compound & space group & system & functional & remark & result \\
\hline
amorphous Ti–Al–Na–O (23.2 at.% Ti, 9 at.% Al, 5.2 at.% Na and 62.5 at.% O) & - & - & ML-r²SCAN+rVV10 & a learned potential made the glass & energy of formation ΔEf -3.22 eV/atom \\
ordered InAs0.5P0.5 & I-42d, #122 & (110)-oriented surface & ML-r²SCAN+rVV10 & - & IP 5.26 eV \\
amorphous Al–Y–La–O (23.6 at.% Al, 12.8 at.% Y, 3.6 at.% La and 60 at.% O) & - & - & ML-r²SCAN with HSE06's shift & a learned potential made the glass; this method failed a lab check & estimated optical band gap (Tauc) 5.89 eV \\
tetragonal titanium aluminide (110)/AuCN2(01-12) [R-3m] interface & - & - & ML-r²SCAN+rVV10 with HSE06 band edges & this method failed a lab check & electron injection barrier 1.22 eV \\
Y6Sr2PS3 & C2/m, #12 & neutral vacancy on the Y sublattice (V_{Y}), yttrium-rich environment & ML-r²SCAN+rVV10 & - & formation energy 1.80 eV \\
trigonal silicon nitride (10-10) deposited on cubic gallium antimonide (110) & - & - & ML-r²SCAN+rVV10 & this method failed a lab check & work of separation 1.45 J/m² \\
two-layer MoNBr3 slab & - & - & ML-r²SCAN+rVV10 & this method failed a lab check & work of separation 0.184 J/m² \\
Hf2Al & I4/mcm, #140 & (332)-oriented surface & ML-DFT-LDA & - & electron work function 4.31 eV \\
Al2CoSn3S8 & Fd-3m, #227 & (210)-oriented surface & ML-DFT (PBEsol) & - & surface energy γ 0.30 J/m² \\
body-centered tetragonal In & - & dilute solid solution of tin & ML-r2SCAN meta-GGA & - & solution enthalpy referenced to the pure solute element 0.41 eV \\
IrGe on ZnTe(110) & - & - & ML-r²SCAN with HSE06 band edges & this method failed a lab check & electron injection barrier 1.21 eV \\
amorphous Mg52As28Sc20 oxide & - & - & ML-r2SCAN meta-GGA & a learned potential made the glass & estimated Eg including tail states 3.68 eV \\